These calculated values have been blurred a little, so none is exact

## monoclinic HfO2, Mg-on-Hf substitution next to a vacancy on the O sublattice
approximate HSE06 results
remark: the host may rearrange around Mg_Hf–v_O(+2)
binding energy (positive if they attract) (Mg_Hf(0) + v_O(+2) → Mg_Hf–v_O(+2)): 0.62 eV